# Values estimated by a neural network for real and hypothetical materials (not first-principles results)

With ML-r²SCAN, we obtain for CuSb₄WO₁₄ [P3̄m1] a band-gap shift per unit pressure of 9 meV/GPa.
With ML-r2SCAN+U, we obtain for Zn₂MnP₂O₈ [P2₁/c] a band-gap shift per unit pressure of 8 meV/GPa.
With ML-r2SCAN+rVV10, we obtain for K₂TeI₆ [Fm3̄m] a band-gap shift per unit pressure of -130 meV/GPa.
Calculations on Ba2Ge3O8 [P21] with ML-r²SCAN yield a band-gap shift per unit pressure of 44 meV/GPa.
With ML-r²SCAN, we obtain for Co₂TiMgN₄ [R32] a band-gap shift per unit pressure of -3 meV/GPa.
Calculations on LiC3N2H6S [P-1] with ML-r2SCAN+rVV10 yield a band-gap shift per unit pressure of -10 meV/GPa.
Calculations on V₂BaBr₆F₆ [R3] with ML-r2SCAN+rVV10 yield a band-gap shift per unit pressure of -28 meV/GPa.
Calculations on ScSr₃Sb₃ [C2/c] with ML-r2SCAN+rVV10 yield a band-gap shift per unit pressure of -53 meV/GPa.